Machine-learning estimates, not calculations

## Hf0.5Zr0.5O2 in hafnia's polar orthorhombic form, with Hf and Zr in alternate (001) planes, substitutional magnesium on the hafnium sublattice next to a phosphorus atom occupying an oxygen site
ML-predicted HSE06 results
remark: shallow levels aren't counted
-1/-3 level relative to the VBM: 3.24 eV

## fluorite CaF2, Sc_Ca-V_Ca pair
ML-estimated HSE06 results
remark: shallow levels aren't counted
0/-1 level, VBM-referenced: 1.54 eV

## 4H-SiC in P63mc, Sc at a Si site paired with an O atom at an interstitial site
ML-estimated HSE06 results
remark: shallow levels aren't counted
0/-1 ionization level above the VBM: 1.07 eV

## diamond (C), complex formed by a Cr interstitial and vanadium on a lattice site
ML-hybrid DFT (HSE06) results
remark: shallow levels aren't counted
transition level ε(+/0) measured from the VBM: 3.24 eV

## bulk hexagonal BN, nearest-neighbor pair of a F_i interstitial and niobium substituting for boron
surrogate HSE06 results
remark: shallow levels aren't counted
(0/-1) level measured from the valence band maximum: 3.72 eV

## monoclinic HfO2, V_Hf-Co_i complex
ML-estimated HSE06 results
remark: shallow levels aren't counted
-1/-2 thermodynamic level (from VBM): 2.24 eV

## rutile TiO2, Be interstitial and Ga on the O sublattice side by side
ML-predicted HSE06 results
remark: shallow levels aren't counted
thermodynamic charge transition level (+7/+5) from the valence band: 1.66 eV

## β-gallia in No. 12, O vacancy defect adjacent to an interstitial vanadium atom
ML-HSE06 results
remark: shallow levels aren't counted
(4+/2+) thermodynamic transition level above the valence band edge: 2.07 eV

## diamond cubic Si in Fd-3m, As occupying one Si site in the first coordination shell of the Mn_i defect
surrogate HSE06 results
remark: shallow levels aren't counted
ε(+1/0) referenced to the valence band edge: 0.86 eV

## monoclinic ZrO2, N-on-O substitution as a nearest neighbour of the Cd-on-Zr substitution
ML-predicted HSE06 results
remark: shallow levels aren't counted
location of ε(-1/-3) above the valence band edge: 2.48 eV

## 2H-WS2 in P63/mmc, Re on W's site next to Se on S's site
surrogate HSE06 results
remark: shallow levels aren't counted
(+1/0) level measured from the valence band maximum: 1.02 eV

## germanium, complex of lutetium on the germanium site and interstitial manganese
surrogate HSE06 results
remark: shallow levels aren't counted
transition level above valence band (+1/0): 0.51 eV